# Properties predicted by machine learning for materials that may not exist

| Compound | Space group | System | Method | Ead of H using HSE06 [eV] |
|---|---|---|---|---|
| Sc3CuC4 | Ia-3 | (111) surface | an ML model of the study of adsorption in HSE06 (starting from r2SCAN's structures) | -1.18 |